Approximate values from a learned model for known or invented materials:

With ML-r2SCAN with HSE06 band edges, we obtain for a zirconium monovacancy (V_{Zr}) in Zr₃HfO₈ (P1, no. 1) (remark: further charges may be stable) an acceptor ionization energy (0/-1) of 1.53 eV.

Calculations on the (001) facet of Mo₂O₃ (Pbca, no. 61) with ML-r2SCAN yield an ionisation energy of 4.59 eV.

Calculations on nickel vacancy hopping in PbNiTi (P4̄m2, no. 115) (path: the easiest) with ML-r2SCAN on a learned potential's paths yield a migration barrier Em of 1.59 eV.

With ML-r2SCAN, we obtain for a-Te₀.₅₂Al₀.₃₈Ti₀.₁O₁.₅₀₃N₀.₂₀₅ (remark: a learned potential made the glass) a predicted band gap (tail states included) of 2.27 eV.

With ML-r2SCAN, we obtain for Nb3Cu2Pb2 (I4mm) a modulus of rigidity (G) of 23.0 GPa.

With ML-r2SCAN, we obtain for amorphous 44.9La₂O₃–33.3TiO₂–21.7SiO₂ (mol%) (remark: a learned potential made the glass) an εs of 21.4.

Calculations on the (110) facet of SnKBAs₂O₈ (Cc, no. 9) with ML-r2SCAN yield a γ_surf of 0.43 J/m^2.

Calculations on the rhombohedral KPrS₂(101̄4)/tetragonal Si₃Ge(112) [diamond structure (110)] heterojunction with ML-r2SCAN+rVV10 with HSE06 band edges (remark: 4f levels left out) yield a barrier height for holes going from KPrS₂ to Si₃Ge of -1.99 eV.